At the ML-r2SCAN level, AlSn in P-1 shows a bulk resistivity at room temperature of 11.0 μΩ cm.
According to ML-r2SCAN+rVV10, monolayer PtS2 on As(0001) has a W_ad (unrelaxed) of 0.28 J m-2.
At the ML-r2SCAN with HSE06 band edges level, N substituting for C in tetraaluminium tricarbide (Al4C3) in R-3m (remark: further charges may be stable) shows a (+/0) thermodynamic transition level above the valence band edge of 2.18 eV.
At the ML-r2SCAN+rVV10 level, a Tl (10-10) contact to PbI2 monolayer shows a W_ad (unrelaxed) of 0.25 J m-2.
According to ML-r2SCAN+rVV10, a-Zn0.82Ga0.1Ti0.08O1.13 (remark: a learned potential made the glass) has an energy of formation of -1.79 eV per atom.
At the ML-r2SCAN level, the (101) surface of Pd2TmGe in Pnma shows a WF of 3.36 eV.
At the ML-HSE06 level, the (100) surface of GaCsHP3O10 in Pca2_1 (from the bulk band edges) shows an ionization potential (IP) of 8.94 eV.
According to an ML model of a dielectric-dependent hybrid + spin-orbit coupling, SrZr0.5Ti0.5O3/SrZrO3 on SrZrO3(001) (remark: this method failed a lab check) has a valence-band edge of SrZr0.5Ti0.5O3 above that of SrZrO3 of 0.42 eV.
According to ML-r2SCAN on a learned potential's paths, Y migration by the vacancy mechanism in NaYHgGe3Pd3 in P-31m (path: the easiest) has an activation energy for migration of 2.31 eV.
At the ML-r2SCAN+rVV10 level, BiMgCs in P4/nmm shows a shear modulus of 12.2 GPa.
According to ML-r2SCAN+rVV10, the (001) surface of dicalcium silicide (Ca2Si) in Pnma has an ionization potential (IP) of 2.73 eV.
At the ML-r2SCAN+rVV10 with HSE06 band edges level, the zircon-structured ScPO4 (100)–Ru (0001) interface shows a Φ_Bn of 2.27 eV.
According to ML-r2SCAN+rVV10, a-B0.48Si0.45Al0.07OxNy (N/(N+O) = 0.31) (remark: a learned potential made the glass) has a modulus of elasticity in tension of 81 GPa.
According to ML-RPBE, the (201) surface of Sn2Sc5S2 in P4/mbm has a N adsorption energy (RPBE) of -1.96 eV.
At the ML-DD-RSH-CAM level, Ba on Ag's site in AgCuHgSiSe4 in I-4 (remark: further charges may be stable) shows a (+/0) thermodynamic transition level above the valence band edge of 1.15 eV.
According to ML-r2SCAN, amorphous Al59Bi41 oxide (remark: a learned potential made the glass) has a static dielectric constant ε_0 of 15.4.